compound  theory  remark  result
Fm-3m Al(100) on R-3m B(10-11)  ML-r²SCAN+rVV10 with HSE06 band edges  this method failed a lab check  n-type barrier height 1.3 eV
cubic KCl(100) with a tetragonal InGaAs2(001) [zincblende (100)] overlayer  ML-r²SCAN+rVV10 with HSE06 band edges  -  valence band step from KCl to InGaAs2 3.7 eV
film of crystalline Mo3RuN4 on a-ZrO2  ML-DFT (r2SCAN)  a learned potential made the glass  unrelaxed interfacial separation energy per unit area 2.3 J m-2
junction between CaGeO3 and AgTaO3, pseudomorphic on KTa0.5Nb0.5O3(001)  an ML model of a dielectric-dependent hybrid + SOC  this method failed a lab check  valence band step from AgTaO3 to CaGeO3 -0.6 eV